Machine-learning estimates, not calculations

Task: estimate the estimated r²SCAN+rVV10 result for molybdenum diboride (101̄4) covered by sodium(110) (remark: this method has passed no lab check, and failed one on pairs that react).
Answer: reversible work per unit area to separate the interface into two free surfaces 1.59 J/m2

Task: estimate the estimated r²SCAN+rVV10 result for P42/nmc Nb4O5(201) on P-3m1 Er2O2Se(0001) (remark: this method failed a lab check: work of separation).
Answer: work per unit area to separate the interface into two free surfaces 2.02 J/m2

Q: What does estimated r²SCAN+rVV10 give for a film of tetragonal MnIr(112) on cubic aluminum arsenide (100) (remark: this method failed a lab check: work of separation)?
A: The work per unit area to separate the interface into two free surfaces is 2.63 J/m2.

Task: estimate the estimated r²SCAN+rVV10 result for Pm-3m Fe4N(100) on Pm-3m TiRe(111).
Answer: work per unit area to separate the interface into two free surfaces 5.37 J/m2